Wherever a method is named below, the value is a machine-learned estimate of what it would give, not a calculation or measurement. Some random noise has been added.

With exchange and correlation described by surrogate HSE06, the interstitial trapping energy (energy before capture minus energy after, neutral charge states throughout) for a single Au interstitial bound to a vacancy with three S on neighbouring lattice sites in silicon (Si) is 2.96 eV.
The surrogate HSE06 functional places the binding energy E_b for neutral defects (positive = bound) for N on Ge's site next to Ta on Ge's site in diamond-cubic Ge (Fd-3m) at 2.67 eV.
Entry for Al at an interstitial site at the Si(110) face beneath a layer of WGe$_2$ (remark: an idealized interface): surrogate r2SCAN segregation energy per atom (most stable interface position minus a position inside the semiconductor) = -2.8 eV.
Q: What is the surrogate r2SCAN interface segregation energy (lowest-energy interface site minus semiconductor bulk site) for an interstitial Ta atom sitting between the Fe$_3$Si film and the Si(111) surface (remark: an idealized interface)? A: -5.4 eV.
The surrogate HSE06 binding energy Eb for neutral defects (positive if bound) for copper at an interstitial site next to substitutional vanadium on the tungsten site in 2H-tungsten diselenide is about 1.4 eV.
With the surrogate HSE06 functional, the interstitial trapping energy for the defect in diamond cubic Si (Fd-3m) made by adding Co at an interstitial site to the dopant-decorated vacancy Se3V (remark: all defects neutral) works out to 1.6 eV.
With the surrogate HSE06 functional, the binding energy E$_{b}$ for neutral defects (> 0 is attractive) for H on P's site next to vanadium on In's site in zinc-blende InP (F-43m) works out to about 1.1 eV.
The short answer is that the surrogate r2SCAN segregation energy (final minus initial energy as the dopant leaves the semiconductor interior for the best interface site) for interstitial Pd at the interface that Si(001) forms with a-Hf$_{0.5}$Zr$_{0.5}$O$_{1.45}$N$_{0.36}$ (remark: an idealized interface; a learned potential made the glass) is -0.1 eV.
We consider a F substitutional on Ge next to a W substitutional on Si in zinc-blende GeSi (F-43m, chemically ordered alloy), for which the surrogate HSE06 pairing energy (neutral defects, positive if bound) is 3.0 eV.
